Estimated by a model fitted to DFT

diamond cubic Si, Ag_Si-Pt_Si complex by ML-HSE06 (remark: shallow levels aren't counted) -> transition level below conduction band (0/-1) 0.52 eV
Sc2O3, Mn atom at an interstitial site, q = +1, bixbyite by estimated r2SCAN -> energy barrier for diffusion (excluding formation) 1.04 eV
HfZrO4 [Pc], Ca on Hf's site next to Fe on Hf's site, an ordered alloy by ML-HSE06 (remark: shallow levels aren't counted) -> -2/-3 ionization level above the VBM 1.55 eV
CdTe, interstitial Ti atoms, q = +4, zinc-blende by ML-predicted HSE06 -> energy barrier for diffusion (excluding formation) 1.4 eV
polar orthorhombic HfO2 [Pca21], Al on Hf's site next to Ca on Hf's site by surrogate HSE06 (remark: shallow levels aren't counted) -> transition level below conduction band (-1/-3) 4.29 eV
sinoite (Si2N2O), complex of a fluorine atom occupying an oxygen site and scandium in place of one silicon atom by ML-estimated HSE06 -> equilibrium binding energy at mid-gap 1.84 eV
bixbyite In2O3, complex of F on the O site and an extra, interstitial O atom by ML-predicted HSE06 -> binding energy of the +1 complex 0.21 eV
zinc-blende GaP, Be_i interstitial next to a Cu_i interstitial by ML-HSE06 -> charge-neutral pair binding energy 0.72 eV
zinc-blende ZnS, single Ga atom replacing Zn and Cl at a site normally held by S on neighbouring sites by ML-predicted HSE06 -> energy gain upon Cl_S(+1) + Ga_Zn(+1) → Cl_S–Ga_Zn(+2) -0.53 eV
theta-Al2O3 [C2/m], complex of As in place of one Al atom and a Be_i interstitial by ML-estimated HSE06 -> binding energy (positive if they attract) (As_Al(0) + Be_i(+2) → As_Al–Be_i(+2)) 0.53 eV
3C-SiC [F-43m], Cd on C's site next to interstitial Co by ML-estimated HSE06 -> binding energy evaluated at mid-gap 1.71 eV
InGaZnO4 [P2/m], first-neighbour pair formed by substitutional S on the O site and Hf on the Zn sublattice, an ordered alloy by estimated HSE06 -> energy released by the reaction Hf_Zn(+2) + S_O(+2) → Hf_Zn–S_O(+4) -1.14 eV
diamond, interstitial C next to the Se_C substitutional defect by estimated HSE06 -> E_B (neutral) 5.14 eV
beta-Si3N4, pair made of an oxygen dopant on a nitrogen site and vanadium in an interstitial position by ML-predicted HSE06 -> binding energy (positive if they attract) (O_N(+1) + vanadium_i(0) → O_N–vanadium_i(+1)) 0.84 eV
SiGe, ordered as zinc blende (the real alloy is random), interstitial Fe in the first coordination shell of a single Li interstitial by ML-predicted HSE06 -> binding energy in the neutral charge state 0.19 eV
ZnSe [F-43m], W on interstitial sites in the 0 charge state, zinc-blende by estimated r2SCAN -> migration energy 1.15 eV